Surrogate-model predictions

At the surrogate r2SCAN+rVV10 level, pyrite-type PtAs2(110) covered by C15 NdMg2(110) (remark: this method failed a lab check: work of separation) shows a work of separation of 2.84 J/m².

At the surrogate r2SCAN+rVV10 level, PbFCl-type CaHBr(001) covered by rhombohedral Bi4Se3(0001) (remark: this method failed a lab check: work of separation) shows a work of separation of 0.24 J/m².

At the surrogate r2SCAN+rVV10 level, Li(110)/diamond-type C(111) (remark: this method failed its lab check) shows a work of separation of 1.45 J/m².

According to surrogate r2SCAN+rVV10, hexagonal BN(0001) covered by hexagonal Cr2AlC(0001) (remark: this method failed a lab check: work of separation) has a work of separation of 0.98 J/m².

At the surrogate r2SCAN+rVV10 level, Pd(001) on NiSi(011) (MnP structure) (remark: this method has passed no lab check, and failed one on pairs that react) shows a work of separation of 4.28 J/m².

At the surrogate r2SCAN+rVV10 level, monoclinic ZrSe3(001) covered by cubic TbHg(100) (remark: this method failed a lab check: work of separation) shows a work of separation of 2.57 J/m².

At the surrogate r2SCAN+rVV10 level, orthorhombic CaSO4(010) covered by hexagonal WC(11-20) (remark: this method failed a lab check: work of separation) shows a work of separation of 0.59 J/m².

At the surrogate r2SCAN+rVV10 level, rhombohedral NdAlO3(11-20) covered by γ-Sr2GeSe4(100) shows a work of separation of 0.61 J/m².

According to surrogate r2SCAN+rVV10, fcc Cu(111) covered by cubic MgAu(110) has a work of separation of 2.53 J/m².

At the surrogate r2SCAN+rVV10 level, trigonal BaMg2P2(0001) covered by rutile IrO2(100) (remark: this method failed a lab check: work of separation) shows a work of separation of 1.7 J/m².

According to surrogate r2SCAN+rVV10, rhombohedral Ni3Se2(10-11) covered by B2 HoMg(100) has a work of separation of 2.93 J/m².

At the surrogate r2SCAN+rVV10 level, cubic LaPt2(110) covered by cubic AuZn(110) shows a work of separation of 2.82 J/m².

At the surrogate r2SCAN+rVV10 level, Fm-3m Fe3Si(111) on P-3m1 TiSe2(0001) shows a work of separation of 1.61 J/m².

According to surrogate r2SCAN+rVV10, SiC(110) (F-43m) covered by tetragonal LaOF(100) has a work of separation of 1.29 J/m².

According to surrogate r2SCAN+rVV10, orthorhombic BaPd(010) covered by cubic Laves phase YPt2(111) has a work of separation of 1.98 J/m².

According to surrogate r2SCAN+rVV10, TiO2(101) (I4_1/amd) covered by rhombohedral PrAlO3(11-20) has a work of separation of 1.67 J/m².

At the surrogate r2SCAN+rVV10 level, monoclinic HfTe3(001) covered by hexagonal AuSn(10-10) shows a work of separation of 0.59 J/m².

According to surrogate r2SCAN+rVV10, P-6m2 WC(10-10) on Fm-3m RbCl(100) (remark: this method failed a lab check: work of separation) has a work of separation of 0.33 J/m².

At the surrogate r2SCAN+rVV10 level, In(101)/MoSi2(110) (remark: this method has passed no lab check, and failed one on pairs that react) shows a work of separation of 1.64 J/m².

At the surrogate r2SCAN+rVV10 level, orthorhombic Ca3SiO(110) covered by zircon-type ZrSiO4(100) shows a work of separation of 1.12 J/m².

At the surrogate r2SCAN+rVV10 level, tetragonal Sr2TiO4(001) covered by hexagonal PtSn(10-11) (remark: this method failed a lab check: work of separation) shows a work of separation of 1.15 J/m².

According to surrogate r2SCAN+rVV10, Pm-3m Pd3Sn(100) on Pm-3m ZrIr3(100) has a work of separation of 5.26 J/m².

According to surrogate r2SCAN+rVV10, CoAl(110)/NbSi2(0001) (remark: this method has passed no lab check, and failed one on pairs that react) has a work of separation of 4.06 J/m².

At the surrogate r2SCAN+rVV10 level, cubic AlAs(110) covered by cubic Co2MnGa(110) (remark: this method failed a lab check: work of separation) shows a work of separation of 2.31 J/m².

At the surrogate r2SCAN+rVV10 level, rhombohedral BiFeO3(11-20) covered by cubic LaRh2(110) (remark: this method failed a lab check: work of separation) shows a work of separation of 3.15 J/m².

At the surrogate r2SCAN+rVV10 level, orthorhombic CaBr2(110) covered by fcc Pt(110) (remark: this method failed a lab check: work of separation) shows a work of separation of 0.86 J/m².

At the surrogate r2SCAN+rVV10 level, orthorhombic YF3(010) covered by cubic SnTe(100) shows a work of separation of 0.24 J/m².

According to surrogate r2SCAN+rVV10, F-43m InSb(111)A on R-3m B6O(0001) has a work of separation of 1.94 J/m².

At the surrogate r2SCAN+rVV10 level, hexagonal MoTe2(0001) covered by L12 VRh3(111) (remark: this method failed a lab check: work of separation) shows a work of separation of 1.66 J/m².

According to surrogate r2SCAN+rVV10, Pb(111)/Al-terminated LiAlO2(101) (remark: this method failed a lab check: a work of adhesion's change between two substrates) has a work of separation of 0.59 J/m².

At the surrogate r2SCAN+rVV10 level, hexagonal Si3N4(10-10) covered by wurtzite-stannite Cu2ZnSiS4(010) shows a work of separation of 1.21 J/m².

According to surrogate r2SCAN+rVV10, P6422 TaSi2(10-10) on Pnma Ru2Si(001) has a work of separation of 4.51 J/m².